Ga₄AgRhSc₂ [Amm2] / ML-r²SCAN / E-modulus 133 GPa
Ac₂BaS₄ [I-42d] / ML-r²SCAN / E-modulus 83 GPa